Machine-learning estimates for real and hypothetical materials

| Crystal | Functional | Remark | Young's modulus [GPa] |
|---|---|---|---|
| a-In8Ge35Te57 | ML-r²SCAN+rVV10 | a learned potential made the glass | 26.6 |